Estimated by a model fitted to DFT

Task: estimate the ML-predicted HSE06 result for the Co_i-Na_i pair in cuprite Cu2O.
Answer: complex binding energy for total charge +1 0.08 eV

Q: What does surrogate HSE06 give for a complex of a Ca atom occupying a B site and Ti in place of one B atom in cubic BN?
A: The binding energy for Ca_B(+1) + Ti_B(+1) → Ca_B–Ti_B(+2) is 0.37 eV.

Task: estimate the surrogate HSE06 result for the nearest-neighbour pair of B at a site normally held by Ge and substitutional Ag on the Ge site in zinc-blende SiGe (space group F-43m) (an ordered alloy).
Answer: binding energy evaluated at the valence band's top 0.42 eV

Q: What does ML-HSE06 give for the Ca_Al-Te_As complex in zinc-blende AlAs (space group F-43m)?
A: The binding energy associated with Ca_Al(-1) + Te_As(+1) → Ca_Al–Te_As(0) is 0.57 eV.

Task: estimate the surrogate HSE06 result for the Be_Ga-Re_Ga pair in beta-Ga2O3 (space group C2/m).
Answer: charge-conserving binding energy for Be_Ga(-1) + Re_Ga(+2) → Be_Ga–Re_Ga(+1) 0.96 eV

Q: What does ML-estimated HSE06 give for Li occupying one Al site next to a single F interstitial in sapphire (Al2O3) (remark: shallow levels aren't counted)?
A: The -1/-2 ionization level above the VBM is 2.14 eV.

Q: What does ML-predicted HSE06 give for N at a site normally held by O and an extra Fe atom between lattice sites on neighbouring sites in bixbyite In2O3?
A: The reaction energy gain for N_O(+1) + Fe_i(+2) → N_O–Fe_i(+3) is 0.2 eV.

Task: estimate the ML-estimated HSE06 result for Y at a site normally held by Ga and F substituting for N on neighbouring sites in wurtzite GaN (space group P63mc).
Answer: binding energy of the pair in charge state +2 0.51 eV

Q: What does estimated HSE06 give for Lu at a site normally held by Zr as a nearest neighbour of one Mg atom in place of a host Zr atom in monoclinic ZrO2 (space group P21/c)?
A: The reaction energy gain for Lu_Zr(-1) + Mg_Zr(+1) → Lu_Zr–Mg_Zr(0) is 0.74 eV.

Q: What does ML-predicted HSE06 give for F_As with a neighbouring V_As [+3] in GaAs (space group F-43m) (zinc-blende)?
A: The migration barrier is 2.31 eV.

Q: What does surrogate HSE06 give for the K_Ge-Te_O pair in rutile GeO2?
A: The binding energy (positive if they attract) (Fermi level at the valence band's top) is 4.12 eV.

Task: estimate the surrogate HSE06 result for the I_C substitutional defect in the first coordination shell of Ti on the Si sublattice in 4H-SiC (space group P63mc).
Answer: binding energy for all-neutral constituents 1.4 eV

Task: estimate the ML-predicted HSE06 result for the nearest-neighbour pair of a single F atom replacing O and the Ga_Y substitutional defect in cubic Y2O3 (space group Ia-3).
Answer: neutral binding energy 0.8 eV

Task: estimate the ML-estimated HSE06 result for a Ge atom occupying a Zr site next to a missing Zr atom in Hf0.5Zr0.5O2 in hafnia's polar orthorhombic form, with Hf and Zr in alternate (001) planes.
Answer: binding energy associated with Ge_Zr(0) + v_Zr(-2) → Ge_Zr–v_Zr(-2) 0.71 eV

Q: What does ML-estimated HSE06 give for substitutional Mg on the Si site in the first coordination shell of the O_i defect in alpha-quartz SiO2 (space group P3221) (remark: shallow levels aren't counted)?
A: The transition level above valence band (-2/-4) is 5.87 eV.

Q: What does surrogate HSE06 give for Pt substituting for Si directly beside the Au_Si substitutional defect in silicon (remark: shallow levels aren't counted)?
A: The -1/-2 thermodynamic level (from VBM) is 1.04 eV.

Q: What does ML-HSE06 give for Zr interstitial in the +4 charge state in CaF2 (space group Fm-3m) (fluorite-type)?
A: The long-range migration barrier is 2.95 eV.

Task: estimate the surrogate HSE06 result for one P atom in an interstitial position immediately neighbouring one K atom in an interstitial position in zinc-blende GaP.
Answer: binding energy (positive if they attract) (Fermi level at the conduction band's bottom) 0.85 eV

Task: estimate the estimated HSE06 result for the P_O-V_Be pair in α-BeO.
Answer: neutral-state association energy 5.34 eV

Task: estimate the ML-estimated HSE06 result for carbon on the silicon site next to an extra, interstitial potassium atom in HfSiO4 (space group I41/amd).
Answer: binding energy (positive if they attract) (C_Si(0) + K_i(+1) → C_Si–K_i(+1)) 0.8 eV

Q: What does estimated r2SCAN give for interstitial calcium diffusion in CdTe (space group F-43m) (zinc-blende, charge +2)?
A: The migration enthalpy is 0.91 eV.

Task: estimate the surrogate r2SCAN result for the +1 state of Re on interstitial sites in SnO (tetragonal).
Answer: migration barrier 1.49 eV

Q: What does surrogate HSE06 give for Al on Hf's site next to O on Hf's site in monoclinic HfO2?
A: The neutral-state association energy is 1.46 eV.

Q: What does estimated HSE06 give for As on Te moving with a neighbouring V_Te in the +1 charge state in zinc-blende ZnTe?
A: The migration barrier is 1.58 eV.

Q: What does surrogate HSE06 give for substitutional La on the W sublattice next to Nb replacing a W atom in bulk 2H-WSe2?
A: The binding energy of the complex formed via La_W(-2) + Nb_W(-1) → La_W–Nb_W(-3) is -0.77 eV.

Task: estimate the estimated HSE06 result for a complex of substitutional B on the Si site and Zr at a site normally held by Si at nearest-neighbour separation in beta-Si3N4.
Answer: binding energy of the pair in charge state 0 0.45 eV

Q: What does estimated HSE06 give for Sr on Zr's site next to interstitial Zr in zircon, ZrSiO4 (remark: shallow levels aren't counted)?
A: The (0/-1) level measured from the valence band maximum is 5.76 eV.

Q: What does estimated r2SCAN give for Ag on Ga moving with a neighbouring V_Ga, q = +1 in GaSb (space group F-43m) (zinc-blende)?
A: The migration enthalpy is 1.37 eV.

Q: What does ML-HSE06 give for a complex of substitutional lutetium on the gallium sublattice and an extra, interstitial fluorine atom in crystalline InGaZnO4, with Ga and Zn ordered in rows?
A: The binding energy with pair and constituents neutral is 0.66 eV.

Task: estimate the surrogate HSE06 result for a complex of In substituting for La and a F_i interstitial in hexagonal La2O3.
Answer: pair binding energy at total charge +1 0.4 eV

Q: What does ML-HSE06 give for arsenic substituting for nitrogen next to a carbon atom occupying a nitrogen site in w-AlN (remark: shallow levels aren't counted)?
A: The thermodynamic +3/+2 level above the valence band is 0.58 eV.

Q: What does ML-predicted HSE06 give for one Cd atom in place of a host In atom with an extra Cu atom between lattice sites as its nearest neighbour in cubic InP (space group F-43m)?
A: The binding energy (positive if they attract) (Cd_In(-1) + Cu_i(+1) → Cd_In–Cu_i(0)) is 0.48 eV.